Estimated by a model fitted to DFT

1. hexagonal La2O3, +3 state of Sc in interstitial configuration: estimated r2SCAN migration barrier 1.53 eV
2. wurtzite ZnO, Fe_Zn-Ni_i complex: estimated HSE06 complex binding energy for total charge +3 -1.03 eV
3. monoclinic ZrO2 [P21/c], nearest-neighbour configuration of As substituting for O and the Co_i defect: ML-HSE06 (remark: shallow levels aren't counted) transition level for +2/+1 relative to the VBM 2.15 eV
4. α-BeO, Cu_Be-Zr_Be pair: ML-estimated HSE06 (remark: shallow levels aren't counted) thermodynamic charge transition level (-1/-3) from the valence band 9.01 eV
5. rutile SnO2, substitutional antimony on the tin sublattice next to interstitial lithium: estimated HSE06 stabilization energy of the pair in Sb_Sn(+1) + Li_i(+1) → Sb_Sn–Li_i(+2) -0.37 eV
6. α-quartz GeO2 [P3121], 1NN complex of the O vacancy with S occupying one O site: ML-HSE06 charge-neutral pair binding energy 0.4 eV
7. rock-salt MgO, extra H atom between lattice sites adjacent to a single Li interstitial: surrogate HSE06 energy gain upon H_i(-1) + Li_i(+1) → H_i–Li_i(0) 0.89 eV
8. SiGe, ordered as zinc blende (the real alloy is random), nearest-neighbour pair of the C-on-Ge substitution and N substituting for Ge: ML-HSE06 (remark: shallow levels aren't counted) ε(+1/0) − E_V 0.2 eV
9. wurtzite GaN [P63mc], As on N's site next to interstitial Cr: surrogate HSE06 binding energy with the Fermi level at mid-gap 0.43 eV
10. HfO2 [Pca21], N_O-Ni_Hf complex: ML-estimated HSE06 binding energy for N_O(-1) + Ni_Hf(-3) → N_O–Ni_Hf(-4) -0.41 eV
11. Ga2O3, Co_int^+2, β-phase: surrogate HSE06 migration barrier 0.33 eV
12. bulk 2H-MoS2, nearest-neighbour configuration of substitutional Sc on the Mo site and a single Li atom replacing Mo: ML-estimated HSE06 reaction energy gain for Li_Mo(0) + Sc_Mo(-1) → Li_Mo–Sc_Mo(-1) 0.84 eV